{"formula": "Ge2 Se1 Te1", "sg": "Pm", "case": "P dopant on a Se site", "xc": "ML-r2SCAN+rVV10 with HSE06 band edges", "remark": "further charges may be stable", "(−1/0) CTL above the VBM [eV]": 0.00}
{"formula": "Cu1 Rh1 S4 Zr1", "sg": "P4_122", "case": "Rh-on-S antisite", "xc": "ML-HSE06", "remark": "further charges may be stable", "(−1/0) CTL above the VBM [eV]": 0.87}
{"formula": "SbF3", "sg": "Pnma", "case": "Ge on Sb's site", "xc": "ML-HSE06", "remark": "further charges may be stable", "(−1/0) CTL above the VBM [eV]": 2.05}
{"formula": "La2 O9 Si1 Ti2", "sg": "C2/m", "case": "Mg dopant on a La site", "xc": "ML-HSE06", "remark": "further charges may be stable", "(−1/0) CTL above the VBM [eV]": 0.80}
{"formula": "hexagonal antiperovskite Ba3BiN", "case": "N interstitial", "xc": "ML-HSE06", "remark": "further charges may be stable", "(−1/0) CTL above the VBM [eV]": 0.78}
{"formula": "As1 Cd1 Rb1", "sg": "P2_13", "case": "Rb vacancy", "xc": "ML-HSE06", "remark": "further charges may be stable", "(−1/0) CTL above the VBM [eV]": 0.05}
{"formula": "MgSeO4", "sg": "Pnma", "case": "Ti on Mg's site", "xc": "ML-HSE06", "remark": "further charges may be stable", "(−1/0) CTL above the VBM [eV]": 4.82}
{"formula": "Al2SbAs", "sg": "I-42d", "case": "Ir on As's site", "xc": "ML-HSE06", "remark": "further charges may be stable", "(−1/0) CTL above the VBM [eV]": 0.85}
{"formula": "S1 Se1 Sn1", "sg": "Cmmm", "case": "Cd dopant on a Sn site", "xc": "ML-r2SCAN+rVV10 with HSE06 band edges", "remark": "further charges may be stable", "(−1/0) CTL above the VBM [eV]": 0.44}
{"formula": "SrSb2F12", "sg": "P-1", "case": "C on Sb's site", "xc": "ML-HSE06", "remark": "further charges may be stable", "(−1/0) CTL above the VBM [eV]": 3.17}
{"formula": "Cu2 O4 W1", "sg": "P-1", "case": "Tb dopant on a Cu site", "xc": "ML-r2SCAN with HSE06 band edges", "remark": "further charges may be stable; 4f levels left out", "(−1/0) CTL above the VBM [eV]": 2.00}
{"formula": "As1 Rb2 S3", "sg": "P3m1", "case": "As vacancy", "xc": "ML-HSE06", "remark": "further charges may be stable", "(−1/0) CTL above the VBM [eV]": 1.76}
{"formula": "HgZn3Te4", "sg": "Pmn21", "case": "Cu on Hg's site", "xc": "ML-HSE06", "remark": "further charges may be stable", "(−1/0) CTL above the VBM [eV]": 0.08}
{"formula": "Li1 Na1 S1", "sg": "P6_3/mmc", "case": "S vacancy", "xc": "ML-r2SCAN+rVV10 with HSE06 band edges", "remark": "further charges may be stable", "(−1/0) CTL above the VBM [eV]": 4.15}
{"formula": "C1 K2 O3", "sg": "C2/c", "case": "N dopant on an O site", "xc": "ML-HSE06", "remark": "further charges may be stable", "(−1/0) CTL above the VBM [eV]": 3.34}
{"formula": "Al1 In2 Sb3", "sg": "I-4m2", "case": "Co dopant on an Al site", "xc": "ML-HSE06", "remark": "further charges may be stable", "(−1/0) CTL above the VBM [eV]": 0.00}